Estimates, from a fitted model

# ML-estimated relative permittivity; ML-estimated volume per atom [Å³]; ML-estimated ΔH_f [eV/atom]
Tb<sub>2</sub>TiO<sub>5</sub> is 16.2 13.8 -3.7
BaMnOS is 13.4 21 -2.2
Li<sub>3</sub>AlB<sub>4</sub>O<sub>9</sub> is 6.0 9.5 -2.8
NdTiPO6 is 18.3 12.3 -3.3
Al<sub>2</sub>WS<sub>6</sub> is 11.2 22 -0.9
BeAlGeO<sub>4</sub>(OH) is 7.1 9.1 -2.5
Y<sub>2</sub>GdO<sub>4</sub>Cl is 12.9 16.4 -3.7
NaLaMgZr<sub>2</sub>F<sub>14</sub> is 7.8 14.0 -4.0
Cs2HfO3 is 11.6 21 -2.8
Ca<sub>3</sub>TiRuO<sub>7</sub> is 29.7 12.1 -2.9
Ti0.66Cd0.34O2 is 23.7 11.5 -2.6
Cu4PrBi3O10 is 28.6 13.1 -1.4
F is 2.82 15.2 -0.22
orthorhombic Cs<sub>2</sub>Ni<sub>3</sub>Se<sub>3.96</sub>O<sub>0.04</sub> (Fmmm) is 10.3 27 -0.75
Ca<sub>2</sub>Bi<sub>2</sub>Se<sub>3</sub>O<sub>2</sub> is 57 23 -1.6
BaSnGeO5 (C2/c) is 12.2 14.6 -2.4